amorphous Ge20Te34S46
functional: ML-r²SCAN+rVV10
remark: a learned potential made the glass
formation energy: -0.12 eV atom⁻¹

amorphous W78Ga22 at 2.523 g/cm³
functional: ML-r²SCAN+rVV10
remark: a learned potential made the glass
formation energy: 0.55 eV atom⁻¹